Surrogate-model predictions

ML-r2SCAN+rVV10 run on rock-salt TbAs(100) grown on orthorhombic PtSi(100) finished: work of separation = 1.7 J/m²
ML-r2SCAN+rVV10 run on Pb(111)/TiSi2(010) (C54 structure) (remark: this method has passed no lab check, and failed one on pairs that react) finished: work of separation = 1.26 J/m²
ML-r2SCAN+rVV10 run on cubic Laves phase YNi2(100) grown on cubic ThN(100) finished: work of separation = 2.65 J/m²
ML-r2SCAN+rVV10 run on cubic Co2MnGa(100) grown on orthorhombic Mg2SiO4(101) (remark: this method failed a lab check: work of separation) finished: work of separation = 1.52 J/m²